# Neural-network predictions for real and hypothetical materials (not calculations)

formula  symmetry  case  functional  remark  result
La2Ni2Cu  Immm  neutral lanthanum vacancy, at the La-rich extreme  ML-r²SCAN  -  defect formation energy 2.00 eV
La3Ta5  Im-3m  neutral La vacancy, La-rich  ML-r²SCAN  -  defect formation energy 1.58 eV
Ra(OH)Cl  Pnma  -  ML-r2SCANh  -  energy of formation -2.35 eV/atom
C22H12As6NiS4  P-1  -  ML-r2SCAN+rVV10  -  energy of formation 0.08 eV/atom
KBa6Zr7O21  R-3  neutral oxygen vacancy, at the O-rich extreme  ML-PBEsol  -  defect formation energy 0.04 eV
WSnO5  C2/c  -  ML-HSE06  without LO-TO splitting  top optical phonon 994 cm-1
CsNbO3 (cesium metaniobate)  R-3  -  ML-r²SCAN  -  static permittivity 13.6
amorphous Sb17Ge3Se60S20  -  -  an ML model of a learned potential  -  density 4.26 g/cm³
a-SiO2 with a Sr3Ti metal gate  -  -  ML-r²SCAN  a learned potential made the glass  unrelaxed work of separation 3.14 J/m²
Sr4IrSn8  Pmm2  -  ML-r²SCAN  -  energy of formation -0.49 eV/atom
Bi5AgSe8  F-43m  -  ML-r2SCAN+rVV10  without LO-TO splitting  top optical phonon 188 cm-1
Be3ZnSe4  F-43m  interstitial fluorine  an ML model of the study of a defect (r2SCAN, against HSE06's band edges)  further charges may be stable  defect's formation energy in mid-gap, under the growth that favours it 1.72 eV
InGaP2(100) [zincblende (110)]/KErTe2(10-11)  -  -  ML-r2SCAN+rVV10 with HSE06 band edges  4f levels left out  valence offset (film less substrate) -0.10 eV
amorphous Hf–Ta–Si–O (22.8 at.% Hf, 4.9 at.% Ta, 4.9 at.% Si and 67.5 at.% O)  -  -  ML-r²SCAN  a learned potential made the glass  static dielectric constant 15.9
La2Cu  C2/m  -  ML-r2SCAN+rVV10  -  plasma frequency 3.01 eV
(0001) MgZn2-type YbMg2 surface  -  -  ML-r²SCAN  -  work function 3.23 eV
InGaAs (93.75% In)/In0.125Ga0.875As0.125Sb0.875 grown on InP(001)  -  -  ML-HSE06 + SOC  this method failed a lab check  hole barrier from the first layer into the second -0.67 eV
Tb3Pd3Ga8  Immm  -  ML-r²SCAN  4f levels left out  predicted band gap 0.00 eV
ZnSiAsP  Cc  C on P's site, in the growth that favours it most  ML-r2SCAN with HSE06 band edges  further charges may be stable  formation energy with Fermi level in mid gap 1.52 eV
La8RuTa7O31N  P1  -  ML-r²SCAN  -  mean lattice thermal conductivity with one isotope of each element at 300 K by the Boltzmann equation in r2SCAN 2.45 W/(m K)
CsTmS2  P63/mmc  -  ML-r2SCAN and r2SCAN+rVV10  -  static permittivity 11.2
bilayer ScAsS4  -  -  ML-r2SCAN+rVV10  this method failed a lab check  work of separation 0.239 J/m²
antifluorite-type Na2O(110) covered by Pd(111)  -  -  ML-r2SCAN+rVV10  this method failed a lab check  work of separation 1.25 J/m²
InGaAs (62.5% In)/GaAsSb (93.75% Sb) grown on InAs(110)  -  -  ML-HSE06 + SOC  this method failed a lab check  hole barrier from the first layer into the second -0.49 eV
amorphous Zr–Ba–Si–O (23.7 at.% Zr, 9.5 at.% Ba, 3.3 at.% Si and 63.5 at.% O)  -  -  ML-r2SCAN+rVV10  a learned potential made the glass  Young's modulus 88 GPa
BeZn4Te2O3  P-3m1  interstitial hydrogen  ML-r2SCAN with HSE06 band edges  further charges may be stable  transition level above valence band (+1/0) 0.76 eV
(312) MnNi6Ge surface  P4/mmm  -  ML-r²SCAN  -  adsorption energy of CO by r2SCAN -2.03 eV
AsWO4Br  P21  -  ML-r2SCAN+rVV10  -  predicted band gap 2.20 eV
BaWO3F2  P21  -  ML-HSE06  -  electronic permittivity 3.02
Rh(100) on NbAs(001)  -  -  ML-r2SCAN+rVV10  this method failed a lab check  work of separation 5.63 J/m²
In3CrS6  R3  -  ML-r2SCAN+rVV10  -  mean lattice thermal conductivity with one isotope of each element at 300 K by the Boltzmann equation in r2SCAN 3.9 W/(m K)
SbO(AsO4)  P212121  chromium at the antimony position  ML-r2SCAN with HSE06 band edges  further charges may be stable  transition level above valence band (0/-1) 2.86 eV